Machine-learning estimates, not calculations

[ML-predicted r²SCAN+rVV10] P4/mmm Sr2Nb5O9(001) on Pm-3n Mo3Ga(110): interface separation energy = 2.55 J/m2
[ML-predicted r²SCAN+rVV10] Ni(111)/CuInSe2(103) interface (remark: this method failed a lab check: work of separation): interface separation energy = 2.1 J/m2
[ML-predicted r²SCAN+rVV10] ThSe(100)/HfIr3(110) interface: interface separation energy = 3.59 J/m2
[ML-predicted r²SCAN+rVV10] Pm-3m ZrRh3(100) on Cmcm Ta3N5(001) (remark: this method failed a lab check: work of separation): interface separation energy = 2.97 J/m2
[ML-predicted r²SCAN+rVV10] Fddd RuGa2(010) on P42/mnm SnO2(101): interface separation energy = 1.72 J/m2
[ML-predicted r²SCAN+rVV10] Hf(0001) deposited on MoN(10−11) (remark: this method has passed no lab check, and failed one on pairs that react): work of interfacial separation per unit area = 4.68 J/m2
[ML-predicted r²SCAN+rVV10] Ag(111) deposited on AlF3(11−20) (remark: this method failed a lab check: a work of adhesion's change between two substrates): work of interfacial separation per unit area = 0.28 J/m2
[ML-predicted r²SCAN+rVV10] NaHoS2(10-14)/cubic LaAlO3(110) interface: interface separation energy = 0.94 J/m2
[ML-predicted r²SCAN+rVV10] InGaAs2(112) [zincblende (110)]/Ba2MgWO6(110) interface: interface separation energy = 0.74 J/m2
[ML-predicted r²SCAN+rVV10] Ag(001) deposited on LaInO3(010) (remark: this method failed a lab check: a work of adhesion's change between two substrates): work of interfacial separation per unit area = 1.62 J/m2
[ML-predicted r²SCAN+rVV10] Co(0001) deposited on Ni2B(112) (remark: this method has passed no lab check, and failed one on pairs that react): work of interfacial separation per unit area = 4.08 J/m2
[ML-predicted r²SCAN+rVV10] Nb(110)/Ta3Al2C(110) interface: interface separation energy = 4 J/m2
[ML-predicted r²SCAN+rVV10] P213 CoSi(111) on C2/m Gd3BiO3(20-1) (remark: this method failed a lab check: work of separation): interface separation energy = 2.41 J/m2
[ML-predicted r²SCAN+rVV10] Au(111) deposited on ZnGa2O4(001) (remark: this method failed a lab check: a work of adhesion's change between two substrates): work of interfacial separation per unit area = 1.03 J/m2
[ML-predicted r²SCAN+rVV10] I4/mcm CoSn2(101) on P63/mmc SrAgP(10-10) (remark: this method failed a lab check: work of separation): interface separation energy = 0.92 J/m2
[ML-predicted r²SCAN+rVV10] VIr3(100)/ZrTe(10-10) interface: interface separation energy = 2.57 J/m2